Machine-learning estimates, not calculations

Ge-I, empty Ge lattice site paired with Te at a site normally held by Ge at nearest-neighbour distance; ML-predicted HSE06; energy released by the reaction Te_Ge(+2) + v_Ge(-2) → Te_Ge–v_Ge(0) 2.06 eV
4H-SiC (space group P63mc), complex of Mg substituting for Si and an extra, interstitial N atom; ML-estimated HSE06; pair binding energy for a Fermi level at mid-gap 1.4 eV
monoclinic HfO2, nearest-neighbor pair of a Co interstitial and an extra, interstitial Be atom; ML-predicted HSE06; pair binding energy at total charge -1 0.58 eV
wurtzite GaN, Sn replacing a Ga atom next to an extra, interstitial Be atom; estimated HSE06; neutral binding energy 0.06 eV
α-quartz SiO2, K interstitial as a nearest neighbour of the Si interstitial; ML-predicted HSE06; complex binding energy, K_i(-1) + Si_i(0) → K_i–Si_i(-1) 1.91 eV
baddeleyite (ZrO2), In-on-Zr substitution and Cl substituting for O on neighbouring sites; ML-predicted HSE06; fixed-charge binding energy for Cl_O(-1) + In_Zr(-1) → Cl_O–In_Zr(-2) 0.9 eV
Hf0.5Zr0.5O2 in hafnia's polar orthorhombic form, with Hf and Zr in alternate (001) planes, complex of a F atom occupying an O site and Fe on the Hf site; ML-predicted HSE06; defect-pair binding energy for F_O(+1) + Fe_Hf(+1) → F_O–Fe_Hf(+2) -0.03 eV
α-SnO (space group P4/nmm), Be_Sn-Sr_Sn complex; ML-predicted HSE06; binding energy with the Fermi level at the valence band's top 0.45 eV
bulk 2H-WS2, Ga on W's site next to interstitial F; ML-estimated HSE06; binding energy of the neutral pair 0.28 eV
silicon, nearest-neighbor pair of a Li atom at an interstitial site and N replacing a Si atom; ML-predicted HSE06; binding energy associated with N_Si(-1) + Li_i(+1) → N_Si–Li_i(0) 1.23 eV
β-Ga2O3 (space group C2/m), nearest-neighbor pair of an iron atom at an interstitial site and substitutional calcium on the gallium sublattice; surrogate HSE06; pair binding energy at total charge -1 0.29 eV
hafnon (HfSiO4), one Sb atom in place of a host Hf atom immediately neighbouring the Hf monovacancy; ML-estimated HSE06; binding energy (positive if they attract) (Sb_Hf(-1) + v_Hf(-4) → Sb_Hf–v_Hf(-5)) -0.85 eV